CdSbS2Cl (space group Pnma), zinc-for-antimony substitution (Zn_Sb) by ML-HSE06 (remark: further charges may be stable) -> acceptor ionization energy (0/−) 0.4 eV
melt-quenched amorphous Al–Si–Lu–Ba–O (22.7 at.% Al, 8.2 at.% Si, 4.3 at.% Lu, 3.9 at.% Ba and 60.9 at.% O) by ML-r²SCAN (remark: a learned potential made the glass) -> static dielectric constant ε0 8
Nd2ZnO4 (space group I222) by ML-r²SCAN -> effective mass (holes) 1.8 m_0
Mg3ZnO4 (space group Pmmm), N on O's site by ML-HSE06 (remark: further charges may be stable) -> (+/0) charge transition level above the VBM 0.7 eV
a-ZrHfMo (atomic ratio Zr:Hf:Mo = 74:20:6) by ML-r²SCAN (remark: a learned potential made the glass; the modulus is about 15% above a fully relaxed glass's) -> Young's modulus (Y) 67 GPa
NbIr3–InP(100) interface by ML-r²SCAN -> interface energy per unit area 0.9 J/m²
1L-GaTe supported on Pb(110) by ML-r2SCAN+rVV10 with HSE06 band edges (remark: this method failed a lab check) -> electron barrier height 0.4 eV
MgB4 (space group Pnma), C on B's site, in the growth that favours it most by ML-r2SCAN with HSE06 band edges (remark: further charges may be stable) -> formation energy (EF = Eg/2) 1.5 eV
ordered Ga0.5Al0.5P(1 1 2) slab (space group P-4m2) by an ML model of the study of adsorption in HSE06 (starting from r2SCAN's structures) -> E_ads of CO (HSE06) -0.5 eV
HfMg5Zn12In5(1 -1 1) slab (space group P-1) by ML-r²SCAN -> γ_surf 0.7 J/m²
Pb2LaCr3O7 (space group Pmmm) by ML-r²SCAN -> estimated energy band gap 0.0 eV
Fe7Zn3 (space group C2/m) by ML-r²SCAN -> E_form 0.0 eV atom⁻¹
Pt3Cu2Al4(01-12) slab (space group P-3m1) by ML-RPBE -> E_ads(C) from RPBE 3.3 eV
Hf2Ga3–InAlAs2(001) interface by ML-r2SCAN with HSE06 band edges (remark: this method failed a lab check) -> electron barrier height 0.5 eV
Ti3CW(0 1 0) slab (space group Cmcm) by ML-r2SCAN+rVV10 -> γ_surf 2.5 J/m²
Mg4TeSe2S (space group P-4m2) by ML-r²SCAN -> direction-averaged phonon thermal conductivity of the isotopically pure crystal at 300 K from the Boltzmann transport equation with r2SCAN 11 W/m-K
HfSc14Mn (space group Cm) by ML-r²SCAN -> bulk modulus B0 58 GPa
ordered GeSe0.5S0.5 (space group Pmc21) by ML-HSE06 -> estimated energy band gap 1.5 eV
largely disordered BaZr/amorphous HfSiO4 by ML-r²SCAN (remark: a learned potential made the glass; this method failed a lab check) -> gate electrode EWF 3.5 eV
junction between β-Ga1.5Al0.5O3 and β-Ga0.75Al1.25O3 on β-Al0.5Ga1.5O3(010) by an ML model of a dielectric-dependent hybrid + SOC (remark: this method failed a lab check) -> conduction band offset (β-Al1.25Ga0.75O3 relative to β-Al0.5Ga1.5O3) 0.8 eV
ScB3O6 (space group P63/m) by ML-HSE06 -> estimated energy band gap 6.2 eV
PbMgF4 (space group Pnma), (210) surface by ML-r²SCAN -> ionization energy 7.6 eV
Ti4IrAl (space group C2/m) by ML-r²SCAN -> bulk modulus B0 150 GPa
ZnSc2S4 thiospinel, at 300 K by ML-r²SCAN -> κL (isotopically pure) 9 W/m-K